Within ML-r2SCAN, La₃MgGa₂(101) surface (P4/mmm) is found to have a surface energy of 0.9 J/m².
La0.5Bi0.5Ga0.75Sc0.25O3/CaSnO3 on KTaO3(001) was studied in an ML model of a dielectric-dependent hybrid + spin-orbit coupling (remark: this method failed a lab check), where its electron barrier from the first layer into the second equals -0.6 eV.
The (130) surface of La5AuSe4 (Immm) was studied in ML-r2SCAN, where its surface energy equals 0.6 J/m².
Within ML-r2SCAN, Zn-doped hcp-Co at 750 K is found to have a free energy of segregation to grain boundaries of -0.1 eV.
amorphous 85.1GeO₂-14.9Sc₂O₃ (mol%) was studied in ML-r²SCAN+rVV10 (remark: a learned potential made the glass), where its density equals 4.1 g/cm³.
Within ML-r²SCAN+rVV10, the (101) surface of Fr2KH3 (Immm) is found to have a surface energy of 0.3 J/m².
amorphous Si76Ta16Ti8 oxide was studied in ML-r2SCAN (remark: a learned potential made the glass), where its estimated gap with tail states equals 3.9 eV.
Within ML-r2SCAN, a neutral V_O center in Rb₂Cd₂TeO₆ (C2/m) (O-rich) is found to have a formation energy of 3.0 eV.